Estimated by a model fitted to DFT

| Compound | Theory | Remark | Result |
|---|---|---|---|
| RuAl(110) in contact with Ga2O3(010) (β-gallia type) | ML-r2SCAN+rVV10 | this method failed a lab check: a work of adhesion's change between two substrates | interfacial cleavage energy 2.4 J m-2 |
| Zr2Ni(110)/TiRe(111) stack | ML-r2SCAN+rVV10 | - | work of separation (WoS) 5.1 J m-2 |
| SrF2(111)/ZnO2H2(001) stack | ML-r2SCAN+rVV10 | - | work of separation (WoS) 0.6 J m-2 |
| Pnma Nb2C(201) on Pnma SrCaGe(100) | ML-r2SCAN+rVV10 | this method failed a lab check: work of separation | work of separation (WoS) 1.6 J m-2 |
| B13C2(0001)/Sn(101) stack | ML-r2SCAN+rVV10 | - | work of separation (WoS) 1.9 J m-2 |
| Ni(001) on Pd2Si(0001) (Fe2P structure) | ML-r2SCAN+rVV10 | this method has passed no lab check, and failed one on pairs that react | interfacial cleavage energy 3.5 J m-2 |
| Nb3Sn(100)/ZrW2(110) stack | ML-r2SCAN+rVV10 | - | work of separation (WoS) 4.7 J m-2 |
| RuSi(110)/cubic LaAlO3(110) stack | ML-r2SCAN+rVV10 | - | work of separation (WoS) 1.5 J m-2 |